Output of a DFT surrogate.

Calculations on ZnAl3 in Pm-3m with ML-r²SCAN yield a reflectance at a wavelength of 633 nm of 81.3 %.
With ML-r²SCAN, we obtain for Ca4Sc2RhAu5 in P6/mmm a reflectance at a wavelength of 633 nm of 56.9 %.
Calculations on Ti4AuY in P4/mmm with ML-r²SCAN yield a reflectance at a wavelength of 633 nm of 60.1 %.
With ML-r²SCAN, we obtain for MgSc4SiPt18 in C2/m a reflectance at a wavelength of 633 nm of 56.2 %.
Calculations on NiAlTe in Pnma with ML-r²SCAN yield a reflectance at a wavelength of 633 nm of 45.8 %.
Calculations on RuBiTaO in P4/nmm with ML-r²SCAN yield a reflectance at a wavelength of 633 nm of 47.7 %.
With ML-r²SCAN, we obtain for Pt3CuAl in I4/mmm a reflectance at a wavelength of 633 nm of 61.8 %.
With ML-r²SCAN, we obtain for Y4MgIr5 in P4/mmm a reflectance at a wavelength of 633 nm of 66.6 %.
Calculations on NbNi2N2 in I4/mmm with ML-r²SCAN yield a reflectance at a wavelength of 633 nm of 48.3 %.
Calculations on Sr6MgCa2 in C2/m with ML-r²SCAN yield a reflectance at a wavelength of 633 nm of 73.1 %.
With ML-r²SCAN+rVV10, we obtain for SrGa in R-3m a reflectance at a wavelength of 633 nm of 52.5 %.
Calculations on YSc5Al6 in Cmmm with ML-r²SCAN yield a reflectance at a wavelength of 633 nm of 60.8 %.
Calculations on Pt7Pd in Fm-3m with ML-r²SCAN yield a reflectance at a wavelength of 633 nm of 78.5 %.
With ML-r²SCAN, we obtain for Hf4CoP in Cmmm a reflectance at a wavelength of 633 nm of 53.1 %.
With ML-r²SCAN, we obtain for Y2TaC2 in C2/c a reflectance at a wavelength of 633 nm of 37.3 %.
Calculations on ZrPd5Pt2 in Pbam with ML-r²SCAN yield a reflectance at a wavelength of 633 nm of 63.1 %.
With ML-r²SCAN, we obtain for Hf8InZn3 in P4/mmm a reflectance at a wavelength of 633 nm of 52.0 %.
With ML-r²SCAN, we obtain for Ga8In in I4/mmm a reflectance at a wavelength of 633 nm of 91.0 %.
Calculations on SrAg4Zn in P-6m2 with ML-r²SCAN yield a reflectance at a wavelength of 633 nm of 81.3 %.
Calculations on La4ZnPC2 in P-6m2 with ML-r²SCAN yield a reflectance at a wavelength of 633 nm of 40.8 %.
Calculations on Ga10Ag21Pd6Pt3 in P21/c with ML-r²SCAN yield a reflectance at a wavelength of 633 nm of 68.6 %.
With ML-r²SCAN, we obtain for Er2Au2Ga in P42/mnm a reflectance at a wavelength of 633 nm of 63.3 %.
Calculations on Sc2NbWB4 in I-4m2 with ML-r²SCAN yield a reflectance at a wavelength of 633 nm of 49.5 %.
With ML-r²SCAN, we obtain for LaMg3 in Pm-3m a reflectance at a wavelength of 633 nm of 60.2 %.
Calculations on MgSr2Au2Zn2 in C2/m with ML-r²SCAN yield a reflectance at a wavelength of 633 nm of 67.0 %.
With ML-r²SCAN, we obtain for Ba2CuZn4Au3 in P-4m2 a reflectance at a wavelength of 633 nm of 65.6 %.
With ML-r²SCAN, we obtain for Ba2Bi2Pd2Rh in C2/m a reflectance at a wavelength of 633 nm of 48.5 %.
Calculations on SrZnAl3 in I-4m2 with ML-r²SCAN yield a reflectance at a wavelength of 633 nm of 56.9 %.
With ML-r²SCAN, we obtain for CoGaGe in Ima2 a reflectance at a wavelength of 633 nm of 49.8 %.
With ML-r²SCAN, we obtain for Ca2Y2Pd3Pt4 in I-4m2 a reflectance at a wavelength of 633 nm of 51.2 %.
With ML-r²SCAN, we obtain for Ra8Ge3PS4 in R-3m a reflectance at a wavelength of 633 nm of 22.9 %.
With ML-r²SCAN, we obtain for HfCoGe in P-62m a reflectance at a wavelength of 633 nm of 50.1 %.